Surrogate-model predictions

* rhombohedral LaAlO3 (R-3c), F on O's site next to Sc on Al's site: ML-predicted hybrid DFT (HSE06) binding energy (Fermi energy at mid-gap, isolated defects minus complex) 0.15 eV
* α-quartz SiO2 (P3221), Cu on Si's site next to interstitial K: estimated hybrid DFT (HSE06) (remark: shallow levels aren't counted) E_c − ε(-1/0) 5.21 eV